Machine-learning estimates, not calculations

RbN3 (001)/BP (100) by ML-predicted r2SCAN+rVV10 → W_sep 1.26 J/m²
Dy (0001)/Ni3P (110) by ML-predicted r2SCAN+rVV10 → W_sep 3.46 J/m²
TiSb2 (110)/Cr2AlC (0001) by ML-predicted r2SCAN+rVV10 → W_sep 3.67 J/m²
Sc (0001) in contact with LiTaO3 (11−20) (lithium niobate type) by ML-predicted r2SCAN+rVV10 (remark: this method failed a lab check: a work of adhesion's change between two substrates) → W_sep 2.61 J/m²
Cs2TeCl6 (110)/rhombohedral GeTe (11-20) by ML-predicted r2SCAN+rVV10 → W_sep 0.23 J/m²
Pt3Ge2 (001)/cubic La (111) by ML-predicted r2SCAN+rVV10 → W_sep 3.08 J/m²
Cr (100)/monoclinic MoO2 (100) by ML-predicted r2SCAN+rVV10 → W_sep 2.46 J/m²
ThIr5 (10-10)/TiS2 (0001) by ML-predicted r2SCAN+rVV10 (remark: this method failed a lab check: work of separation) → W_sep 2.36 J/m²
Hf2Si (101)/Sr4P2O (110) by ML-predicted r2SCAN+rVV10 (remark: this method failed a lab check: work of separation) → W_sep 1.16 J/m²
Sc3InN (110)/WN (10-10) by ML-predicted r2SCAN+rVV10 → W_sep 2.6 J/m²
TiGe2 (010)/PtCoO2 (0001) by ML-predicted r2SCAN+rVV10 → W_sep 5.24 J/m²
SnO (001)/Cu3VS4 (100) by ML-predicted r2SCAN+rVV10 → W_sep 0.73 J/m²
Ta2C (0001)/NiSb2 (010) by ML-predicted r2SCAN+rVV10 → W_sep 2.77 J/m²
TiSe (10-10)/rhombohedral Ga2O3 (10-11) by ML-predicted r2SCAN+rVV10 (remark: this method failed a lab check: work of separation) → W_sep 1.23 J/m²
NiSb (10-10)/Ag2F (10-10) by ML-predicted r2SCAN+rVV10 → W_sep 1.2 J/m²
ZrS (001)/ScPt3 (100) by ML-predicted r2SCAN+rVV10 → W_sep 1.96 J/m²
Au (100)/TiSi2 (001) [Cmcm] by ML-predicted r2SCAN+rVV10 → W_sep 2.65 J/m²
Nb4N5 (001)/Rh (111) by ML-predicted r2SCAN+rVV10 → W_sep 3.2 J/m²
Li3As (10-11)/hexagonal BN (0001) by ML-predicted r2SCAN+rVV10 → W_sep 0.35 J/m²
hexagonal La (0001)/Fe3Al2Si4 (010) by ML-predicted r2SCAN+rVV10 → W_sep 2.94 J/m²
LaGa2 (0001)/Zr3O (0001) by ML-predicted r2SCAN+rVV10 → W_sep 3.38 J/m²
SrSn (010)/LiGa (111) by ML-predicted r2SCAN+rVV10 → W_sep 0.82 J/m²
rhombohedral MoS2 (0001)/ZnAl2Se4 (100) by ML-predicted r2SCAN+rVV10 → W_sep 0.16 J/m²
MgPd (111)/LiH (100) by ML-predicted r2SCAN+rVV10 (remark: this method failed a lab check: work of separation) → W_sep 1.17 J/m²
W5Si3 (101)/LaRu2 (111) by ML-predicted r2SCAN+rVV10 → W_sep 3.7 J/m²
Sr (001) in contact with CaWO4 (112) (scheelite type) by ML-predicted r2SCAN+rVV10 (remark: this method failed a lab check: a work of adhesion's change between two substrates) → W_sep 0.87 J/m²
LaBi (100)/LaNbO4 (110) by ML-predicted r2SCAN+rVV10 (remark: this method failed a lab check: work of separation) → W_sep 0.8 J/m²
NbGa3 (112)/SrTe (100) by ML-predicted r2SCAN+rVV10 (remark: this method failed a lab check: work of separation) → W_sep 0.84 J/m²
Co (0001) in contact with MoC (10−10) (tungsten carbide type) by ML-predicted r2SCAN+rVV10 (remark: this method has passed no lab check, and failed one on pairs that react) → W_sep 4.73 J/m²
CuGaSe2 (110)/TlInSe2 (110) by ML-predicted r2SCAN+rVV10 → W_sep 0.85 J/m²
BiGaO3 (001)/rhombohedral LaAlO3 (01-12) by ML-predicted r2SCAN+rVV10 → W_sep 1.61 J/m²
P4/nmm ThOTe(001) on P63/mmc BN(0001) by ML-predicted r2SCAN+rVV10 → W_sep 0.29 J/m²